Estimated by a model fitted to DFT

With ML-predicted HSE, we obtain for scandium incorporated on the cerium sublattice neighboring interstitial chlorine in fluorite ceria (remark: shallow levels aren't counted) an acceptor ionization energy (0/−1) of 2.64 eV.
Calculations on cadmium incorporated on the aluminum sublattice neighboring scandium incorporated on the aluminum sublattice in theta-alumina with surrogate HSE yield a binding energy for Fermi energy at the conduction band edge (positive means attraction) of 0.07 eV.
Calculations on cadmium incorporated on the silicon sublattice neighboring titanium incorporated on the hafnium sublattice in zircon-type hafnium silicate with estimated HSE yield a binding energy for neutral pair from neutral constituents (positive means attraction) of 0.68 eV.
With ML-HSE, we obtain for lithium incorporated on the hafnium sublattice neighboring interstitial fluorine in ordered Hf0.5Zr0.5O2 (Pc) (chemically ordered alloy) (remark: shallow levels aren't counted) an E(−2/−4) - E_VBM of 2.22 eV.
Calculations on Ge on Ga's site next to Sr on Ga's site in InGaZnO4 (P2/m) (an ordered alloy) with ML-estimated HSE yield a binding energy for (Ge_Ga–Sr_Ga)^0 from Ge_Ga^+1 + Sr_Ga^-1 (positive means attraction) of 0.43 eV.
With ML-estimated HSE, we obtain for Cl on O's site next to Na on In's site in bixbyite In2O3 (Ia-3) (remark: shallow levels aren't counted) an E(+2/+1) - E_VBM of 0.14 eV.
With surrogate HSE, we obtain for interstitial hydrogen neighboring interstitial lithium in wurtzite beryllium oxide (remark: shallow levels aren't counted) an E(+2/0) - E_VBM of 4.5 eV.
With estimated HSE, we obtain for Sc on Si's site next to a vacancy of Si in alpha-quartz SiO2 (P3221) (remark: shallow levels aren't counted) an E(−3/−5) - E_VBM of 6.27 eV.
With ML-predicted HSE, we obtain for N on O's site next to interstitial Be in monoclinic HfO2 (P21/c) (remark: shallow levels aren't counted) an E(+7/+6) - E_VBM of 0.33 eV.
Calculations on Mg on Sr's site next to Te on O's site in tetragonal SrTiO3 (I4/mcm) with ML-HSE (remark: shallow levels aren't counted) yield an E(+2/0) - E_VBM of 1.56 eV.
Calculations on diffusion of interstitial carbon in tetragonal tin monoxide (neutral charge state) with surrogate r²SCAN yield a migration barrier of 1.36 eV.
With estimated HSE, we obtain for diffusion of interstitial titanium in 3C-silicon carbide (2+ charge state) a migration barrier of 2.66 eV.
Calculations on Si on Ga's site next to interstitial Co in CuAu-I ordered InGaAs2 (P-4m2) (an ordered alloy) with estimated HSE yield a binding energy for neutral pair from neutral constituents (positive means attraction) of -0.34 eV.
With surrogate HSE, we obtain for Na on B's site next to O on N's site in BN (F-43m) (remark: shallow levels aren't counted) an acceptor ionization energy (0/−1) of 1.31 eV.
With estimated HSE, we obtain for tantalum incorporated on the zinc sublattice neighboring interstitial lithium in zinc oxide (remark: shallow levels aren't counted) an E(+3/+2) - E_VBM of 1.72 eV.
Calculations on manganese incorporated on the molybdenum sublattice neighboring interstitial hydrogen in molybdenite (molybdenum disulfide) (P63/mmc) with estimated HSE yield a binding energy for Fermi energy at the conduction band edge (positive means attraction) of 0.14 eV.
With ML-estimated HSE, we obtain for a vacancy on the gallium sublattice neighboring interstitial nitrogen in monoclinic gallium oxide (remark: shallow levels aren't counted) an E_CBM - E(+2/+1) of 2.77 eV.
Calculations on interstitial fluorine neighboring interstitial gallium in gallium nitride with ML-HSE yield a binding energy for neutral pair from neutral constituents (positive means attraction) of 3.63 eV.
Calculations on boron incorporated on the calcium sublattice neighboring barium incorporated on the calcium sublattice in fluorite calcium fluoride with ML-predicted HSE (remark: shallow levels aren't counted) yield an E(−1/−2) - E_VBM of 9.04 eV.
With ML-estimated r²SCAN, we obtain for diffusion of interstitial chlorine in silicon (1- charge state) a migration barrier of 1.15 eV.
Calculations on the iodine–vacancy pair moving on the oxygen sublattice in magnesium oxide (1- charge state) with surrogate r²SCAN yield a migration barrier of 4.96 eV.
Calculations on calcium incorporated on the silicon sublattice neighboring phosphorus incorporated on the silicon sublattice in zircon-type ZrSiO4 with estimated HSE (remark: shallow levels aren't counted) yield an E(−1/−3) - E_VBM of 6.07 eV.
Calculations on diffusion of interstitial zinc in diamond-cubic carbon (neutral charge state) with ML-estimated HSE yield a migration barrier of 1.24 eV.
Calculations on lithium incorporated on the zirconium sublattice neighboring a vacancy on the zirconium sublattice in monoclinic zirconia with estimated HSE yield a binding energy for Fermi level at the host's own trapped hole's level (positive means attraction) of 0.67 eV.